Note: every value here is a machine-learned estimate of the named method's result; none was calculated or measured. Some random noise has been added.

Property: impurity-modified work of separation; system: the Re(0001)/La2SiO5(-101) (X1 oxyorthosilicate structure) interface with C impurities at 2.8e14 cm⁻² (remark: not checked against measurements); estimated r2SCAN value: about 0.98 J/m².
In this work, the bulk-to-interface transfer energy (dopant energy at the best interface site minus that in the semiconductor) for an interstitial Zr atom at the plane of contact between Cd and SiGe(110) (remark: an idealized interface) at the estimated r2SCAN level is about -1.9 eV.
[estimated HSE06] The pair stabilization energy (energy saved by combining two neutral defects into a neutral complex) for substitutional Y on the Ge site and Ru occupying one Ge site in adjacent positions in the SiGe lattice is 1.2 eV.
The short answer is that the estimated HSE06 pairwise binding energy for a pair of adjacent defects in rutile TiO2 comprising Cl on the O sublattice and an interstitial Cr atom (remark: all defects neutral) is -0.49 eV.
Question: For the Y_Si substitutional defect and a single Ni atom replacing Si in adjacent positions in the 4H-SiC lattice, what is the defect binding energy (pair and separate parts all uncharged, positive means bound) in estimated HSE06? Answer: 0.33 eV.
For reference, the estimated r2SCAN interfacial dopant segregation energy for the Se-on-Ge substitution located at the Ge(001)/Ni2Si (Co2Si type) boundary (remark: an idealized interface) is about -2.4 eV.
Entry for the S interstitial placed at the NbN (rock salt)-on-Si(001) interface (remark: an idealized interface): estimated r2SCAN segregation energy (negative when the best interface site is more stable than a site inside the semiconductor) = -2.8 eV.
We report the estimated HSE06 neutral-state binding energy for bixbyite Sc2O3 containing substitutional C on the O site and interstitial Sc as nearest neighbours as 4.86 eV.
We report the estimated HSE06 pairwise binding energy for O on the Ge sublattice and H at an interstitial site side by side in SiGe, ordered as zinc blende (the real alloy is random) (remark: all defects neutral) as about 2.30 eV.
What does estimated HSE06 give for the pairing energy (isolated neutral defects minus neutral pair, positive if bound) of one Cr atom in an interstitial position and Mn on a host lattice site side by side in C? 4.8 eV.
The estimated HSE06 value of the pair binding strength (energy by which the neutral pair lies below its separate neutral constituents) for the Cu interstitial as a nearest neighbour of one Y atom in place of a host Si atom in SiO2 is about 7.0 eV.
Modelling Sb on the Ge sublattice at the Ge(001) face beneath a layer of Cr (bcc) (remark: an idealized interface) with estimated r2SCAN, one finds that the minimum segregation energy (interface minus semiconductor interior, at the most favourable site) is about -1.30 eV.
Here the pairing energy (isolated neutral defects minus neutral pair, positive if bound) for Re occupying one C site in the first coordination shell of a vacancy in diamond is given by estimated HSE06 as about 8.0 eV.
